Surrogate-model predictions for materials that may not exist:

amorphous SiLaAlON (32.4 at.% Si, 4.7 at.% La, 2.4 at.% Al, 30.2 at.% O and 30.2 at.% N) by ML-r²SCAN+rVV10 (remark: a learned potential made the glass) → mass per unit volume 3.36 g/cc
amorphous zinc magnesium bismuth oxide (Mg/(Zn+Mg+Bi) = 0.26, Bi/(Zn+Mg+Bi) = 0.19) by ML-r²SCAN+rVV10 (remark: a learned potential made the glass) → mass per unit volume 5.90 g/cc
amorphous Fe-Mn-P-Si (31 at.% Mn, 18 at.% P and 13 at.% Si, balance Fe) by ML-r2SCAN (remark: a learned potential made the glass) → mass per unit volume 6.38 g/cc
amorphous SiBaAlON (21.9 at.% Si, 12.8 at.% Ba, 5.2 at.% Al, 51.7 at.% O and 8.4 at.% N) by ML-r²SCAN+rVV10 (remark: a learned potential made the glass) → mass per unit volume 3.75 g/cc
amorphous Se-In-Si (31 at.% In and 17 at.% Si, balance Se) by ML-r²SCAN+rVV10 (remark: a learned potential made the glass) → mass per unit volume 4.79 g/cc
amorphous Nb43Hf42Zr15 oxide by ML-r²SCAN+rVV10 (remark: a learned potential made the glass) → mass per unit volume 6.50 g/cc
amorphous Co-Fe-Zr-Ni (23 at.% Fe, 9 at.% Zr and 4 at.% Ni, balance Co) by ML-r2SCAN (remark: a learned potential made the glass) → mass per unit volume 8.34 g/cc
amorphous LaWON (33.8 at.% La, 6 at.% W, 43.4 at.% O and 16.9 at.% N) by ML-r²SCAN+rVV10 (remark: a learned potential made the glass) → mass per unit volume 6.45 g/cc
amorphous Fe-B-Co-Hf (14 at.% B, 9 at.% Co and 7 at.% Hf, balance Fe) by ML-r2SCAN (remark: a learned potential made the glass) → mass per unit volume 8.41 g/cc
amorphous Fe-B-N (14 at.% B and 10 at.% N, balance Fe) by ML-r2SCAN (remark: a learned potential made the glass) → mass per unit volume 7.21 g/cc
amorphous Sb20Si16Ge64 by ML-r²SCAN+rVV10 (remark: a learned potential made the glass) → mass per unit volume 5.21 g/cc
amorphous Zn49Ga30Sn21 oxide by ML-r²SCAN+rVV10 (remark: a learned potential made the glass) → mass per unit volume 5.78 g/cc
amorphous Ge48La27Si25 oxide by ML-r²SCAN+rVV10 (remark: a learned potential made the glass) → mass per unit volume 4.42 g/cc
amorphous Ge54Al29Bi17 oxide by ML-r²SCAN+rVV10 (remark: a learned potential made the glass) → mass per unit volume 4.67 g/cc
amorphous Se-Sb-Ge-In (30 at.% Sb, 23 at.% Ge and 14 at.% In, balance Se) by ML-r²SCAN+rVV10 (remark: a learned potential made the glass) → mass per unit volume 5.58 g/cc
amorphous tellurium niobium oxide (Te0.81Nb0.19O2.095) by ML-r²SCAN+rVV10 (remark: a learned potential made the glass) → mass per unit volume 5.39 g/cc